Estimated by a model fitted to DFT

compound, functional, remark, work of separation [J/m²]
Pt (111) [Fm3̄m] grown on PtSe₂ (0001) [P3̄m1], ML-estimated r2SCAN+rVV10, -, 1.6
BiCuS₂ (001) [Pnma] grown on Bi₂O₂Se (101) [I4/mmm], ML-estimated r2SCAN+rVV10, -, 0.5
Ti₃SiC₂ (0001) [P6₃/mmc] grown on Pd (110) [Fm3̄m], ML-estimated r2SCAN+rVV10, -, 5.3
CuBr (100) [F4̄3m] grown on SrTiO₃ (100) [Pm3̄m], ML-estimated r2SCAN+rVV10, -, 0.8
Fd-3m HfMo2(100) on Fm-3m NaCl(100), ML-estimated r2SCAN+rVV10, this method failed a lab check: work of separation, 0.9
Pm-3m TlCl(100) on P-31m BaSb2O6(10-11), ML-estimated r2SCAN+rVV10, -, 0.2
W₂B (001) [I4/mcm] grown on Yb (100) [Fm3̄m], ML-estimated r2SCAN+rVV10, -, 2.9
Pb (001) deposited on Nb-terminated 211 MAX-type Nb₂AlC (0001), ML-estimated r2SCAN+rVV10, "this method has passed no lab check, and failed one on pairs that react", 2.6